Estimates from a network trained on simulations for real and hypothetical materials:

Within ML-r2SCAN shifted to the HSE06 gap, C$_{12}$H$_{9}$InO$_{6}$ (Pmc2$_{1}$, #26) is found to have a static index of refraction (electronic only) of 1.83.
Within ML-DFT-r2SCAN, Ca2Mn4S3Bi (P-4m2) is found to have a C$_{12}$ of 34 GPa.
Within ML-DFT-r2SCAN, AcFO (F$\bar{4}$3m, #216) is found to have a mean atomic volume of 17.9 A^3/atom.
Ba$_{2}$MnHfO$_{6}$ (C2/m, #12) was studied in ML-r2SCAN+U, where its lattice vibrational free energy at 50 K equals 57.4 meV/atom.
Within ML-r2SCAN + SOC, C$_{12}$H$_{20}$N$_{12}$Li$_{2}$NiO$_{18}$ (P$\bar{1}$, #2) is found to have a SOC-induced conduction-band spin splitting of 0.0 meV.
PtAuGe$_{2}$ (R$\bar{3}$m, #166) was studied in ML-DFT-r2SCAN, where its real part of the dielectric constant at a wavelength of 633 nm equals -10.6.
K$_{3}$AsS$_{4}$ (Cmc2$_{1}$, #36) was studied in ML-r2SCAN+rVV10, where its lattice vibrational free energy at 298 K equals -27 meV/atom.
Ag$_{7}$MnF$_{12}$ (R$\bar{3}$, #148) was studied in ML-DFT-r2SCAN, where its fractional change in magnetic moment per fractional change in volume equals 0.11.